a-SiO2/(Ag,Mg)Ox/a-HfO2 (Ag:Mg = 75:25 in the interlayer)
functional: ML-r2SCAN
remark: a learned potential made the glass; this method failed a lab check; the HfO2 is largely crystalline
ΔVT: -0.86 V

Pm-3m MgPd(111) on Fm-3m SrO(100)
functional: ML-r²SCAN+rVV10 with HSE06 band edges
remark: this method failed a lab check
Schottky barrier height for electrons: 1.8 eV